ML estimates for known or invented materials (not calculations):

According to ML-HSEsol, KP2Pa (R-3m) has an estimated E_gap of 2.04 eV.
According to ML-HSE, La2ZnPdO6 (P21/c) has an estimated E_gap of 2.85 eV.
At the ML-HSE level, LuRhF6 (C2/m) shows an estimated E_gap of 4.17 eV.
At the ML-HSE level, BaGe2N5P (P212121) shows an estimated E_gap of 4.10 eV.
At the ML-HSE level, Br8CaPu3 (R-3m) shows an estimated E_gap of 0.00 eV.
According to ML-GW (G₀W₀@r2SCAN), K6O7Ru2 (P21/c) has an estimated E_gap of 2.36 eV.
According to ML-HSE, CoO3Sn (P63/mmc) has an estimated E_gap of 2.14 eV.
At the ML-HSE level, O7Y3 (C2/m) shows an estimated E_gap of 2.13 eV.
According to ML-G0W0 with spin-orbit coupling, Cl4GaNa (Pnma) has an estimated E_gap of 7.94 eV.
At the ML-HSE level, Ca2Ir7P3Sc (Cm) shows an estimated E_gap of 0.00 eV.
According to ML-HSE, Cl2CuH19N3P7 (P-1) has an estimated E_gap of 4.35 eV.
At the ML-HSE level, ZrPtSn (F-43m) shows an estimated E_gap of 1.40 eV.
At the ML-HSEsol level, Ca2AlO2N (C2) shows an estimated E_gap of 4.14 eV.
At the ML model of an optimally tuned hybrid with spin-orbit coupling level, Fe2O9Zn4 (P-3c1) shows an estimated E_gap of 1.81 eV.
At the ML-HSE level, MnO12TaTe3 (C2) shows an estimated E_gap of 2.36 eV.
According to ML-HSE, Ba4LaNb3O12 (R-3m) has an estimated E_gap of 0.05 eV.